Rough figures, taken from calculations and perturbed at random.

Approximate HSE06 | Ar_i migration in β-Si3N4 (q=0) | E_m along [0 0 1] | 0.16 eV
The short answer is that the approximate HSE06 association energy (isolated defects minus complex) for neutral defects for a F_O-Sb_Sn pair in rutile SnO2 is -0.28 eV.
Applied to S on P's site next to S on P's site in zinc-blende GaP (F-43m) (remark: the host may rearrange around S_P–S_P(0)), approximate HSE06 gives the metastable (+/0) CTL below the CBM as about 0.85 eV.
We report the approximate HSE06 (2+/+) CTL below the CBM for Zr on Al's site next to a vacancy of N in wurtzite AlN (P63mc) as about 2.99 eV.
The table lists the approximate HSE06+SOC valence-band offset (In0.875Al0.125As minus In0.9375Ga0.0625P) for the junction between InxAl1−xAs (x = 0.875) and InxGa1−xP (x = 0.9375), strained to In0.9375Ga0.0625P (001) as 0.54 eV.
What does approximate r²SCAN+rVV10 with HSE06 band edges give for the conduction-band offset (GaS minus KAgO) of P63/mmc GaS(0001) on I4/mmm KAgO(110)? -2.10 eV.
We report the approximate r2SCAN ΔE_seg (In0.5Ga0.5As bulk → interface) for interstitial Cu at the In0.5Al0.5As/In0.5Ga0.5As(001) interface (impurity sheet density 1.44×10¹⁴ cm⁻²) as 0.1 eV.
For the selenium impurity occupying silicon site 3 in plane 2, surrounded by 4 Si, at an amorphous Ti0.33Si0.67 contact on silicon (sample 1), the electron injection barrier shift expected from approximate r²SCAN (VASP, relaxed) is about -0.3 eV.
For the work of separation without relaxation for monolayer BiOI on Ga(010), the approximate r²SCAN+rVV10 value is about 0.1 J m⁻².
If approximate r2SCAN is used for an Ag_Zn-Mg_Zn pair in wurtzite ZnO, the resulting (+/0) CTL above the VBM is -0.24 eV.
As for Ti on Al's site next to interstitial H in alpha-Al2O3 (R-3c), the (-/2-) CTL above the VBM with approximate PBE0 comes out at 8.04 eV.
Question: For a Ga_Si-Na_i pair in α-quartz SiO2 (P3_221), what is the association energy (isolated defects minus complex) for neutral defects in approximate HSE06? Answer: 7.04 eV.
Approximate HSE06 | Se_Ge or Se_Si at the interface between Si and the Si0.75Ge0.25(001) substrate (impurity sheet density 1.66×10¹⁴ cm⁻²) (remark: the alloy is an ordered stand-in) | ΔE_seg (Si0.75Ge0.25 bulk → interface) | 0.0 eV
According to approximate r2SCAN, the E(Ge site, 2nd Si0.75Ge0.25 atomic layer) − E(main interface site) for a substitutional Tl impurity (Ge or Si site) at the Si0.75Ge0.25-on-Si(110) interface (impurity sheet density 1.19×10¹⁴ cm⁻²) (remark: the alloy is an ordered stand-in) equals 0.0 eV.
